Estimated by a model fitted to DFT

estimated HSE06 run on zinc-blende InP, Mo_In substitution paired with S replacing a P atom finished: binding energy (positive if they attract) (Mo_In(+1) + S_P(+1) → Mo_In–S_P(+2)) = -0.03 eV
ML-predicted HSE06 run on rutile TiO2, F_O-S_O complex finished: neutral binding energy = 0.06 eV